# Output of a DFT surrogate for known or invented materials (not simulated directly)

Within ML-r²SCAN, Hf-doped Co at 500 K is found to have a segregation free energy at grain boundaries (ΔF_seg) of -0.78 eV.
Cl-doped Al at 650 K was studied in ML-r²SCAN, where its segregation free energy at grain boundaries (ΔF_seg) equals -1.41 eV.
Within ML-r²SCAN, S-doped Al at 750 K is found to have a segregation free energy at grain boundaries (ΔF_seg) of -1.03 eV.
Within ML-r²SCAN, K-doped Rh at 600 K is found to have a segregation free energy at grain boundaries (ΔF_seg) of -1.73 eV.
V-doped Co at 700 K was studied in ML-r²SCAN, where its segregation free energy at grain boundaries (ΔF_seg) equals -0.18 eV.
Within ML-r²SCAN, O in Ni at 450 K is found to have a segregation free energy at grain boundaries (ΔF_seg) of -1.33 eV.
In-doped Co at 400 K was studied in ML-r²SCAN, where its segregation free energy at grain boundaries (ΔF_seg) equals -0.68 eV.
Within ML-r²SCAN, Hf-doped Al at 800 K is found to have a segregation free energy at grain boundaries (ΔF_seg) of -0.32 eV.
Co-doped Rh at 700 K was studied in ML-r²SCAN, where its segregation free energy at grain boundaries (ΔF_seg) equals -0.18 eV.
Within ML-r²SCAN, Tc-doped Ru at 900 K is found to have a segregation free energy at grain boundaries (ΔF_seg) of -0.10 eV.
Within ML-r²SCAN, B-doped Al at 750 K is found to have a segregation free energy at grain boundaries (ΔF_seg) of -0.77 eV.
V in Co at 600 K was studied in ML-r²SCAN, where its segregation free energy at grain boundaries (ΔF_seg) equals -0.18 eV.
O in Ta at 800 K was studied in ML-r²SCAN, where its segregation free energy at grain boundaries (ΔF_seg) equals -1.33 eV.
Ta-doped Ni at 900 K was studied in ML-r²SCAN, where its segregation free energy at grain boundaries (ΔF_seg) equals -0.50 eV.
Cl-doped Al at 450 K was studied in ML-r²SCAN, where its segregation free energy at grain boundaries (ΔF_seg) equals -1.41 eV.
Within ML-r²SCAN, Zn in Ag at 400 K is found to have a segregation free energy at grain boundaries (ΔF_seg) of -0.13 eV.
Within ML-r²SCAN, S in Cu at 650 K is found to have a segregation free energy at grain boundaries (ΔF_seg) of -0.97 eV.
Mg solute in hcp Co at 600 K was studied in ML-r²SCAN, where its segregation free energy at grain boundaries (ΔF_seg) equals -0.46 eV.
Within ML-r²SCAN, Bi-doped Ag at 800 K is found to have a segregation free energy at grain boundaries (ΔF_seg) of -0.31 eV.
Cd-doped Al at 550 K was studied in ML-r²SCAN, where its segregation free energy at grain boundaries (ΔF_seg) equals -0.38 eV.
P in Mo at 400 K was studied in ML-r²SCAN, where its segregation free energy at grain boundaries (ΔF_seg) equals -1.84 eV.
Within ML-r²SCAN, Y solute in hcp Co at 850 K is found to have a segregation free energy at grain boundaries (ΔF_seg) of -1.35 eV.
Within ML-r²SCAN, Se in Ag at 550 K is found to have a segregation free energy at grain boundaries (ΔF_seg) of -0.33 eV.
Within ML-r²SCAN, I-doped Pt at 750 K is found to have a segregation free energy at grain boundaries (ΔF_seg) of -0.99 eV.
Within ML-r²SCAN, Hf-doped Cu at 900 K is found to have a segregation free energy at grain boundaries (ΔF_seg) of -0.82 eV.
Within ML-r²SCAN, Re in Cu at 750 K is found to have a segregation free energy at grain boundaries (ΔF_seg) of -0.26 eV.
Within ML-r²SCAN, N-doped Ta at 550 K is found to have a segregation free energy at grain boundaries (ΔF_seg) of -1.31 eV.
Within ML-r²SCAN, Ti-doped Ta at 400 K is found to have a segregation free energy at grain boundaries (ΔF_seg) of -0.41 eV.
Sc-doped Al at 550 K was studied in ML-r²SCAN, where its segregation free energy at grain boundaries (ΔF_seg) equals -0.38 eV.
Mn-doped Ni at 500 K was studied in ML-r²SCAN, where its segregation free energy at grain boundaries (ΔF_seg) equals -0.22 eV.
Within ML-r²SCAN, K-doped Ni at 400 K is found to have a segregation free energy at grain boundaries (ΔF_seg) of -2.03 eV.
Ti-doped Rh at 650 K was studied in ML-r²SCAN, where its segregation free energy at grain boundaries (ΔF_seg) equals -0.16 eV.